Neural-network predictions:

formula, symmetry, theory, gap to the next-higher conduction band [eV]
Ge34H26O4, P-1, ML-r2SCAN+rVV10, 0.22
CsInTe2O8, P-3m1, ML-r²SCAN, 1.68
C21H13N3O2, P-1, ML-r2SCAN+rVV10, 0.10
CuF7NbO4Sb3, P3m1, ML-r²SCAN, 0.29
Br5Cs2I3PbSn, P21212, ML-r2SCAN+rVV10, 0.82
Fr2I6TlY, Fm-3m, ML-r2SCAN+rVV10, 0.03
C4H5N3, C2/c, ML-r2SCAN+rVV10, 0.03
BrCl2K5O, Immm, ML-r2SCAN+rVV10, 1.57
AlCuSe4Si, I-4, ML-r2SCAN+rVV10, 0.31
C14H14Fe2O, P-1, ML-r2SCAN+rVV10, 0.02
Ca2PaRb3S6, C2/m, ML-r²SCAN, 0.15
Bi2Br3O, C2/m, ML-r2SCAN+rVV10, 0.71
LaCoN3, C2/m, ML-r²SCAN, 0.31
AgBe4H5N2S3, P21/c, ML-r2SCAN+rVV10, 0.13
RbTl2BaF5, P-1, ML-r²SCAN, 0.42
W2H5Cl11O2, P-1, ML-r2SCAN+rVV10, 0.05
BaMg2O8Ta2, R-3, ML-r²SCAN, 0.07
ClO4Rb, F-43m, ML-r²SCAN, 1.79
Ba2F8Rh, Pm, ML-r²SCAN, 2.16
GaH3, P63/m, ML-r2SCAN+rVV10, 0.38
ordered Na2ZrSc2Te1.5Se4.5, I-4, ML-r²SCAN, 0.03
Cs2F6RbRh, Fm-3m, ML-r²SCAN, 0.00
C7H8MnN4O3, P-1, ML-r2SCAN+rVV10, 0.18
HO4RbSe, P212121, ML-r²SCAN, 0.70